These calculated values have been blurred a little, so none is exact.

Going by approximate HSE06, the binding energy of the complex (neutral defects, isolated defects minus complex) for a complex of phosphorus incorporated on the carbon sublattice and phosphorus incorporated on the carbon sublattice (PC–PC) in 4H-CSi should be -0.1 eV.
According to approximate HSE06, the binding energy of the complex (neutral defects, isolated defects minus complex) for O on As's site next to Zn on Ga's site in zinc-blende GaAs (F-43m) equals about 1.55 eV.
For a system consisting of a Co2Si contact to InGaP2(001) (remark: this method failed a lab check: a barrier's change between two contacts on one III–V crystal; this method failed a lab check: a barrier's change between two nitrides or other such compounds on Si or Ge), the approximate r2SCAN with HSE06 band edges n-SBH is about 1.14 eV.
For a complex of carbon incorporated on the oxygen sublattice and an oxygen vacancy (CO–VO) in m-HfO2 (remark: C_O–v_O(+6) may not be converged), the (6+/4+) defect level above the top of the valence band at the approximate HSE06 level of theory is 1.73 eV.
With the approximate r2SCAN functional, the binding energy of the solute-vacancy pair (positive when bound) for V_Ag-mediated Ru_Ag diffusion in cubic Ag (Fm-3m, fcc) works out to about -0.11 eV.
Result for Ru (10-12) GB (2× cell) with C_i (site 3) + B_Ru (loose site), approximate r2SCAN (Ansatz, on a learned potential's structure, mesh ang: 32) level, energy of segregation per defect: about -0.37 eV.
When B solute in Pd at 450 K is treated with approximate r2SCAN, the free energy of grain boundary segregation is -0.1 eV.
The binding energy of the complex (Mg_Hf[+] + Ta_Hf[+] -> (Mg_Hf-Ta_Hf)[2+], isolated defects minus complex) obtained with approximate PBE0 for a complex of magnesium incorporated on the hafnium sublattice and tantalum incorporated on the hafnium sublattice (MgHf–TaHf) in o-HfO2 (Pca2_1) (remark: the host may rearrange around Mg_Hf–Ta_Hf(+2); a lower state of Mg_Hf–Ta_Hf(+2) may be missing; the host may rearrange around Mg_Hf(+1)) is 0.51 eV.
